A machine-learned model estimated all of the following values to approximate the stated functional; they are not calculations or measurements. Some random noise has been added.

The ML-estimated HSE06 value of the binding energy for Ge containing substitutional Li and Zn at an interstitial site as nearest neighbours (remark: all defects neutral) is 2.1 eV.
The ML-estimated HSE06 number for the defect-defect binding energy of the first-neighbour pair formed by an extra Co atom between lattice sites and Nb at an interstitial site in Si (Fd-3m) (remark: all defects neutral) is about 1.21 eV.
For reference, the ML-estimated r2SCAN segregation energy (minimum dopant energy over interface sites minus its energy within the semiconductor) for Cr on SiGe(001) with Sb substituting for Si at the interface (remark: an idealized interface) is about -0.55 eV.
Next is Ru(0001) deposited over B at a coverage of 1/4 ML on LiF(001) (rock salt structure) (remark: not checked against measurements), where ML-estimated r2SCAN puts the interfacial work of separation (both surfaces relaxed, impurity retained by the one that binds it more strongly) at 0.4 J/m².
For a system consisting of one Cl atom in an interstitial position at the SiGe(001) face beneath a layer of amorphous SiO1.22N0.52 (remark: an idealized interface; a learned potential made the glass), the ML-estimated r2SCAN dopant segregation energy (positive if the dopant prefers the semiconductor interior to every interface site) is -2.9 eV.
We report the ML-estimated r2SCAN dopant segregation energy (best interface site relative to the semiconductor interior, negative if the interface is preferred) for Sc at an interstitial site at the interface that Ge(111) forms with Sn (white tin) (remark: an idealized interface) as about -2.5 eV.
The ML-estimated HSE06 defect binding energy (pair and separate parts all uncharged, positive means bound) for the V_Se defect and vanadium at an interstitial site on neighbouring sites in bulk 2H-WSe2 is 2.73 eV.
The ML-estimated HSE06 value of the pair binding energy (neutral charge states, negative if unbound) for H at a site normally held by O adjacent to In on the Ge sublattice in quartz-type GeO2 is 2.46 eV.
The short answer is that the ML-estimated HSE06 pair binding strength (energy by which the neutral pair lies below its separate neutral constituents) for a vacancy on the O sublattice directly beside P at a site normally held by Hf in hafnon, HfSiO4 is 2.6 eV.
